Estimates, from a fitted model

# ML-estimated band gap [electron-volts]; ML-estimated average atomic volume [Å³]; ML-estimated elastic modulus E [GPa]; ML-estimated relative permittivity; ML-estimated total thermal conductivity [W/(m K)]
Y4InBiS9 is 1.79 22.6 78 24 0.80
Co(ClO3)2 is 4.61 14.03 34.4 4.9 2.3
Fe1.8Mn0.2O3 is 2.03 10.16 199 22 7.9
SCl4 is 3.26 28.2 10.9 4.8 1.3
Ta11(ZnBr6)5 is 1.36 26.0 35.3 7.8 1.6
SbSnI is 1.05 34.5 33.5 38 1.9
BaSm2(ZnO3)2 is 4.15 13.93 159 21 2.0
Eu0.95Sr0.05Al2Se4 is 2.76 26.2 51 9 1.3
CuCl1.8Br0.2 is 2.14 22.5 21.2 6.1 1.4
Na4Cd(GeSe3)2 is 2.40 25.3 36.5 11 0.65
CrAsSe4 is 0.74 22.9 43.3 15 2.1
LiBiSeO is 1.03 18.09 69 90 1.1
Ge0.25Si0.75O2 is 7.32 12.77 88 5.1 4.5
Ba2Zn2SeTeO2 is 2.29 23.7 63 12 1.5
Rb2Al2P2O7 is 6.73 16.12 61 6.1 2.0
PtSeO is 1.02 16.14 87 15 10
Cs3Mn2Ni2Br11 is 2.47 31.2 20.1 6.8 0.66
Ba2Hf0.96ZrPt0.04O6 is 4.21 14.57 253 41 5.3
Zn3As1.21P0.79 is 1.00 19.52 83 18 2.5
La0.89Ce0.11P3O9 is 7.64 13.76 78 6.9 3.2
SrFe0.75Ta0.25O2.979 is 1.33 12.18 188 35 3.1
EuVS2O8 is 2.50 12.68 76 9 2.8
ErSc2IO4 is 4.01 15.97 113 14 3.4
In4Se2.85S0.15 is 0.68 27.4 45.9 27 0.74
Ga2SnPbS6 is 2.08 23.8 46.7 17 0.9
Zn2CdGaAsS3 is 2.32 21.7 81 10 3.8
Rb2LiBiCl6 is 3.33 28.8 25.7 13 0.44
Al2Ru2O7 is 0.84 9.74 280 15 8
Sn3Hg4.5P4Cl6 is 1.94 25.0 35.6 24 0.73
In9Ag5Se2S14 is 1.68 23.3 49.7 12 0.9
Cs4HgI6 is 3.32 48.9 12.2 6.4 0.36
Cs2Pt3O4 is 1.71 20.3 36.0 9 2.8